Within ML-RPBE, the (10-11) facet of strontium germanide SrGe4 in P-3m1, trigonal is found to have an adsorption energy of N by RPBE of 0.7 eV.

Within ML-DFT (r2SCAN), the (101) facet of lutetium molybdenum carbide LuMoC2 in Pnma, orthorhombic is found to have an adsorption energy of OH by r2SCAN of -2.4 eV.